Neural-network predictions (not calculations).

Ba2Si3O8 (P21), Ag on Si's site; ML-r2SCAN with HSE06 band edges (remark: further charges may be stable); trap level E_t − E_v (0/−) 2.22 eV
ordered Ga0.2Al0.8Sb (Imm2, #44), niobium-for-gallium substitution; ML-r2SCAN+rVV10 with HSE06 band edges (remark: further charges may be stable); trap level E_t − E_v (0/−) 1.14 eV
Al2CuAgTe4 (I-4, #82), nitrogen-for-tellurium substitution; ML-hybrid DFT (HSE06) (remark: further charges may be stable); trap level E_t − E_v (0/−) 0.06 eV
Ga2GeTe (I-42d, #122), magnesium-for-gallium substitution; ML-r2SCAN+rVV10 with HSE06 band edges (remark: further charges may be stable); trap level E_t − E_v (0/−) 0.08 eV
NbLa12Sb3O28 (C2/m, #12), hydrogen interstitial defect; ML-DD-RSH-CAM (remark: further charges may be stable); trap level E_t − E_v (0/−) 4.88 eV
BaCu6Ge2S8 (Pbcm), P on S's site; ML-DD-RSH-CAM (remark: further charges may be stable); trap level E_t − E_v (0/−) 0.91 eV
Sn2As2S6 (Pc, #7), missing sulfur atom; ML-DD-RSH-CAM (remark: further charges may be stable); trap level E_t − E_v (0/−) 1.74 eV
CuP2Se (Pbca, #61), chlorine-for-selenium substitution; ML-DD-RSH-CAM (remark: further charges may be stable); trap level E_t − E_v (0/−) 0.73 eV